{"formula": "orthorhombic Mg3Al4GaSb7 (magnesium aluminum gallium antimonide)", "sg": "Fmm2", "xc": "ML-r²SCAN", "optical dielectric constant calculated with r2SCAN": 9.9}
{"formula": "Ni9CdInSnN3", "sg": "P3m1", "xc": "ML-r²SCAN", "predicted VBM–CBM gap [eV]": 0.00}
{"formula": "tetragonal SmWSi (samarium tungsten silicide)", "sg": "P4/nmm", "case": "(001) face", "xc": "an ML model of the study of adsorption in HSE06 (starting from r2SCAN's structures)", "energy of oxygen adsorption with the Heyd–Scuseria–Ernzerhof (HSE06) functional [eV]": -1.44}
{"formula": "rhombohedral As3NbO12Zr", "sg": "R3c", "xc": "ML-r²SCAN", "bulk modulus K [GPa]": 71}
{"formula": "NiB (010) contact on KNO3 (11-20)", "xc": "ML-r2SCAN+rVV10 with HSE06 band edges", "remark": "this method failed a lab check", "barrier height ΦBn [eV]": 1.17}
{"formula": "La2O3", "sg": "Pna21", "case": "O vacancy", "xc": "ML-HSE", "remark": "further charges may be stable", "acceptor ionization energy (0/-) [eV]": 4.66}
{"formula": "TlIn5S6", "sg": "P21/m", "xc": "ML-r2SCAN+rVV10", "formation energy per atom [eV per atom]": -0.71}
{"formula": "tetragonal Fe6Ga2N (iron gallium nitride)", "sg": "P4/mmm", "xc": "ML-r²SCAN", "predicted VBM–CBM gap [eV]": 0.00}
{"formula": "Li2Pd3Sn2", "sg": "R3m", "case": "(0001) surface", "xc": "an ML model of the study of adsorption in HSE06+D4 (starting from r2SCAN's structures)", "E_ads of CO (HSE06+D4) [eV]": -1.11}
{"formula": "HfN on AlSb(110)", "xc": "ML-r²SCAN", "energy per unit interface area [J m-2]": 1.13}
{"formula": "orthorhombic Ta3Ag16S11 (tantalum silver sulfide)", "sg": "Cmmm", "case": "(100) face", "xc": "ML-RPBE", "DFT-RPBE CO adsorption energy [eV]": -0.30}
{"formula": "Mn9C", "sg": "Fmm2", "xc": "ML-r²SCAN", "predicted VBM–CBM gap [eV]": 0.00}
{"formula": "CaFeCu6S7", "sg": "P-4m2", "xc": "ML-r²SCAN", "remark": "without LO-TO splitting", "top zone-centre optical mode [cm^-1]": 373}
{"formula": "amorphous Al47Mo31Hf22 oxide", "xc": "ML-r2SCAN+rVV10", "remark": "a learned potential made the glass", "energy of formation from the elements [eV per atom]": -2.99}
{"formula": "GaAs1−xSbx (x = 0.8125)/AlAs heterojunction, coherently strained to (001)-oriented GaAs", "xc": "ML-HSE06+SOC", "remark": "this method failed a lab check", "band offset CBM(AlAs) − CBM(GaAs0.1875Sb0.8125) [eV]": -0.12}
{"formula": "Zr0.71Ta0.22Ba0.07O2.04 glass", "xc": "ML-r2SCAN+rVV10", "remark": "a learned potential made the glass", "Young's modulus [GPa]": 118}